At the ML-r2SCAN+rVV10 level, Nb₅B₆(010) on Bi₂O₃(101̄) (remark: this method failed a lab check) shows a separation work of 3.1 J m-2.
According to ML-r2SCAN+rVV10, CoPt(101) on CuSbS₂(001) (remark: this method failed a lab check) has a separation work of 1.6 J m-2.
According to ML-r2SCAN+rVV10, Mo₃Ge(110) on ZnSiO₃(110) (remark: this method failed a lab check) has a separation work of 2.1 J m-2.
At the ML-r2SCAN+rVV10 level, Pbcn W2C(010) on P6/mmm SrAg5(0001) (remark: this method failed a lab check) shows a separation work of 2.8 J m-2.
According to ML-r2SCAN+rVV10, P-3m1 CaCd2Sb2(10-11) on R-3m Ba3V2O8(01-15) (remark: this method failed a lab check) has a separation work of 0.6 J m-2.
At the ML-r2SCAN+rVV10 level, Li(100) on ScPd₃(100) (remark: this method failed a lab check) shows a separation work of 2.6 J m-2.
At the ML-r2SCAN+rVV10 level, CaCd₂As₂(0001) on SnO₂(100), coincidence cell 2 (remark: this method failed a lab check) shows a separation work of 0.7 J m-2.
According to ML-r2SCAN+rVV10, Nb(100) on In₄Se₃(010), coincidence cell 2 (remark: this method failed a lab check) has a separation work of 2.3 J m-2.
At the ML-r2SCAN+rVV10 level, TaSi₂(101̄0) on Ca₃SiO(110) (remark: this method failed a lab check) shows a separation work of 2.0 J m-2.
According to ML-r2SCAN+rVV10, BiGaO₃(010) on Si(100) (remark: this method failed a lab check) has a separation work of 1.2 J m-2.
At the ML-r2SCAN+rVV10 level, CsAuCl₃(001) on AlAs(110) (remark: this method failed a lab check) shows a separation work of 0.3 J m-2.
At the ML-r2SCAN+rVV10 level, hexagonal Co(0001) on CdP₂(100) (remark: this method failed a lab check) shows a separation work of 1.8 J m-2.
According to ML-r2SCAN+rVV10, Fm-3m LiCl(100) on Pnma Ni2Ge(100), fit 3 (remark: this method failed a lab check) has a separation work of 0.6 J m-2.
According to ML-r2SCAN+rVV10, Ru(0001) on AlAsO₄(011̄2) (remark: this method failed a lab check) has a separation work of 1.7 J m-2.
According to ML-r2SCAN+rVV10, Fm-3m SrCl2(111) on Pnma BaCl2(001) (remark: this method failed a lab check) has a separation work of 0.4 J m-2.
According to ML-r2SCAN+rVV10, BaAg₅(112̄1) on monoclinic HfZrO₄(001) [ferroelectric hafnia (100)] (remark: this method failed a lab check) has a separation work of 1.0 J m-2.